Predictions of a model fitted to DFT for possibly hypothetical materials:

When Ba3Ca4Al10As2Rh in C2 is calculated with ML-DFT (r2SCAN), the spectral extent of optical hyperbolicity is 0.00 eV. When Hf4TaNbAl2 in Amm2, orthorhombic is calculated with ML-DFT (r2SCAN), the spectral extent of optical hyperbolicity is 0.00 eV. When ThTiGa in P6_3mc, hexagonal is calculated with ML-DFT (r2SCAN), the spectral extent of optical hyperbolicity is 0.00 eV. We ran ML-DFT (r2SCAN) on Ca2Th2Zn5Ir5 in Fddd and found that its spectral extent of optical hyperbolicity is 0.00 eV. When Hf2Ni4ZnRh in P-3m1, trigonal is calculated with ML-DFT (r2SCAN), the spectral extent of optical hyperbolicity is 0.00 eV. We ran ML-DFT (r2SCAN) on La6Y9In5Fe8Ru12 in P-3, trigonal and found that its spectral extent of optical hyperbolicity is 0.00 eV. We ran ML-DFT (r2SCAN) on LaScNi6 in P-62c, hexagonal and found that its spectral extent of optical hyperbolicity is 0.00 eV. We ran ML-DFT (r2SCAN) on Mn2VAl in P4/mmm, tetragonal and found that its spectral extent of optical hyperbolicity is 0.00 eV. When LaMg3Co3Hg9Ir9 in Pmmm is calculated with ML-DFT (r2SCAN), the spectral extent of optical hyperbolicity is 0.00 eV. We ran ML-DFT (r2SCAN) on La3MgNi8 in R3m and found that its spectral extent of optical hyperbolicity is 0.00 eV. When BaIrSn6 in Amm2, orthorhombic is calculated with ML-DFT (r2SCAN), the spectral extent of optical hyperbolicity is 0.00 eV. We ran ML-DFT (r2SCAN) on La2P3 in Pnna and found that its spectral extent of optical hyperbolicity is 0.24 eV. We ran ML-DFT (r2SCAN) on Mg4IrAu2 in R-3m, rhombohedral and found that its spectral extent of optical hyperbolicity is 0.00 eV. We ran ML-DFT (r2SCAN) on LaIrGeSi2 in I4mm, tetragonal and found that its spectral extent of optical hyperbolicity is 0.00 eV. When Nb5Pt2Au2 in Cmce is calculated with ML-DFT (r2SCAN), the spectral extent of optical hyperbolicity is 0.00 eV. We ran ML-DFT (r2SCAN) on Ca4CuInN2 in Amm2, orthorhombic and found that its spectral extent of optical hyperbolicity is 0.76 eV. When Ta3Nb4AgSnPd in P1, triclinic is calculated with ML-DFT (r2SCAN), the spectral extent of optical hyperbolicity is 0.00 eV. When Au3Ge2Sn in Pmma, orthorhombic is calculated with ML-DFT (r2SCAN), the spectral extent of optical hyperbolicity is 0.00 eV. When W2RuB2 in Immm, orthorhombic is calculated with ML-r²SCAN+rVV10, the spectral extent of optical hyperbolicity is 0.00 eV. We ran ML-DFT (r2SCAN) on Mg10ZnIn6 in P2_1/m, monoclinic and found that its spectral extent of optical hyperbolicity is 0.00 eV. We ran ML-DFT (r2SCAN) on Ba2Pd4SiGe3 in P-4m2, tetragonal and found that its spectral extent of optical hyperbolicity is 0.00 eV. When Zn2CdCu9Si2 in P4/nmm, tetragonal is calculated with ML-DFT (r2SCAN), the spectral extent of optical hyperbolicity is 0.00 eV. When Ca2Ta10Cu2Si4Au in R-3m, rhombohedral is calculated with ML-DFT (r2SCAN), the spectral extent of optical hyperbolicity is 0.00 eV. When Pd5PbBi in I4/mmm, tetragonal is calculated with ML-DFT (r2SCAN), the spectral extent of optical hyperbolicity is 0.00 eV. We ran ML-DFT (r2SCAN) on Al2NaZn in P4/mmm, tetragonal and found that its spectral extent of optical hyperbolicity is 0.00 eV. When Fe2InGa in C2/c is calculated with ML-DFT (r2SCAN), the spectral extent of optical hyperbolicity is 0.00 eV. We ran ML-DFT (r2SCAN) on Y2Rh3Si in R-3m, rhombohedral and found that its spectral extent of optical hyperbolicity is 0.00 eV. When Sr3Pd4Ga7 in Cmm2, orthorhombic is calculated with ML-DFT (r2SCAN), the spectral extent of optical hyperbolicity is 0.00 eV. When ScAu3 in Pmmn is calculated with ML-DFT (r2SCAN), the spectral extent of optical hyperbolicity is 0.00 eV. We ran ML-DFT (r2SCAN) on Y2Cu2Ir in R-3m, rhombohedral and found that its spectral extent of optical hyperbolicity is 0.00 eV. We ran ML-DFT (r2SCAN) on Mg11Sc20AgSn3 in Immm, orthorhombic and found that its spectral extent of optical hyperbolicity is 0.00 eV. We ran ML-DFT (r2SCAN) on Sr4IrZn3 in Pmm2 and found that its spectral extent of optical hyperbolicity is 0.00 eV.